Surrogate-model predictions (not simulated directly)

crystal	space group	theory	reflectance at the dip [%]
InHfS	R-3m	ML-r2SCAN+rVV10	42.5
La3Ni2Rh2Ge4	Immm	ML-DFT (r2SCAN)	41.2
NbSSe	P3m1	ML-r2SCAN+rVV10	23.5
LaZrTaAsIr4	I-4m2	ML-DFT (r2SCAN)	47.0